Neural-network predictions for possibly hypothetical materials (not calculations).

compound, symmetry, functional, result
rhombohedral Pd2AuRu, R32, ML-r2SCAN meta-GGA, interband ε2 (5 eV) 5.0
orthorhombic Zr8VTa3Ni32Al14, Cmm2, ML-r2SCAN meta-GGA, states at Fermi level 0.52 per eV per atom
tetragonal GdBiO2Br2, P4mm, ML-r2SCAN+rVV10 shifted to the HSE06 gap, efficiency of an ideal solar cell 0.5 μm thick by direct absorption 0 %
tetragonal Sc5P4Se, I4/m, ML-r2SCAN+rVV10, mean phonon frequency 234 cm-1